ML estimates for real and hypothetical materials (not calculations):

With ML-r2SCAN+rVV10, we obtain for Fm-3m Ba2MgWO6(111) on C2/c V2Se9(110) (remark: this method failed a lab check) a work of interfacial separation of 0.68 J m-2.
With ML-HSE06, we obtain for orthorhombic lead copper sulfide PbCu2S2 (Pnma, orthorhombic) an optical permittivity ε_opt of 10.6.
With ML-r²SCAN, we obtain for LiAgF2 (R-3m) a shear modulus G of 20.2 GPa.
With ML-r²SCAN, we obtain for tetragonal Zn2GeSnAs4 (I-4, tetragonal) (remark: without LO-TO splitting) a top zone-centre optical mode of 262 1/cm.
With ML-r²SCAN, we obtain for tetragonal Gd-Pd-Al compound GdPd2Al2 (P4/nmm, tetragonal) an ω_p of 4.44 eV.
With ML-r2SCAN+rVV10 with HSE06 band edges, we obtain for the point defect P_Se in monoclinic AsSe2 (C2, monoclinic) (remark: further charges may be stable) an acceptor ionization energy (0/−) of 0.56 eV.
Calculations on amorphous Al0.5Ga0.5O1.5 with ML-HSE06 (remark: a learned potential made the glass) yield a predicted E_g including tail states of 4.56 eV.
Calculations on amorphous Al2O3-ZrO2-HfO2 (32.8 mol% ZrO2 and 17.9 mol% HfO2, balance Al2O3) with ML-r2SCAN+rVV10 (remark: a learned potential made the glass) yield an energy of formation of -3.40 eV/atom.
Calculations on Rh(001) in contact with PdSi(011) with ML-r2SCAN+rVV10 (remark: this method failed a lab check) yield a work of separation (WoS) of 4.45 J m-2.
Calculations on the (10-12) facet of hexagonal LiAlB4C4 (P6_3mc, hexagonal) with ML-r²SCAN yield a surface formation energy of 2.10 J m-2.
With ML-HSE06, on the structure from r2SCAN+rVV10, we obtain for hexagonal LaAlCO (P6_3mc, hexagonal) a high-frequency dielectric constant (HSE06) of 6.98.
With ML-r²SCAN, we obtain for an InIr3/amorphous Al2O3 gate stack (remark: a learned potential made the glass; this method failed a lab check) a Φ_m,eff of 4.41 eV.